ML estimates for possibly hypothetical materials (not first-principles results).

ML-r2SCAN with HSE06 band edges predicts that a N-for-O substitution (N_O) in yttrium tantalate (YTaO4) (C2/c) (remark: further charges may be stable) has a charge-state transition level (0/1-) referenced to the VBM of 1.9 eV.
ML-hybrid DFT (HSE06) predicts that interstitial As in KAs (P212121) (remark: further charges may be stable) has a charge-state transition level (0/1-) referenced to the VBM of 0.8 eV.
ML-r2SCAN with HSE06 band edges predicts that an interstitial H atom (H_i) in Ge(SeO3)2 (Pa-3) (remark: further charges may be stable) has a charge-state transition level (0/1-) referenced to the VBM of 4.1 eV.
ML-r2SCAN+rVV10 with HSE06 band edges gives a S-for-N substitution (S_N) in C9H5N3 (P2_1/c) (remark: further charges may be stable) a charge-state transition level (0/1-) referenced to the VBM of 3.0 eV.
ML-hybrid DFT (HSE06) predicts that a N-for-S substitution (N_S) in zirconium trisulfide (ZrS3) (P2_1/m) (remark: further charges may be stable) has a charge-state transition level (0/1-) referenced to the VBM of 1.2 eV.
ML-r2SCAN with HSE06 band edges predicts that a Ta-for-Cr substitution (Ta_Cr) in BaCr4O8(PO4)2 (I-42m) (remark: further charges may be stable) has a charge-state transition level (0/1-) referenced to the VBM of 2.8 eV.
ML-r2SCAN+rVV10 with HSE06 band edges predicts that Te vacancy in AgAl2AsTe2 (I-4m2) (remark: further charges may be stable) has a charge-state transition level (0/1-) referenced to the VBM of 0.8 eV.
ML-hybrid DFT (HSE06) predicts that Zn on P's site in InP (P63mc) (remark: further charges may be stable) has a charge-state transition level (0/1-) referenced to the VBM of 0.9 eV.
ML-r2SCAN with HSE06 band edges gives an Al atom occupying a Bi lattice site in orthorhombic Ca<sub>2</sub>BiO<sub>2</sub>(AsO<sub>4</sub>) (Cmc2<sub>1</sub>, #36) (remark: further charges may be stable) a charge-state transition level (0/1-) referenced to the VBM of 3.9 eV.
ML-r2SCAN with HSE06 band edges gives a Zr-for-Sc substitution (Zr_Sc) in BaSc2Si3O10 (P2_1/m) (remark: further charges may be stable) a charge-state transition level (0/1-) referenced to the VBM of 6.2 eV.
ML-hybrid DFT (HSE06) gives a Ba-on-Al antisite (Ba_Al) in Ba3Al2As4 (C2/c) (remark: further charges may be stable) a charge-state transition level (0/1-) referenced to the VBM of 0.4 eV.
ML-hybrid DFT (HSE06) predicts that an Al-for-Ti substitution (Al_Ti) in TiPbO4 (P3m1) (remark: further charges may be stable) has a charge-state transition level (0/1-) referenced to the VBM of 0.7 eV.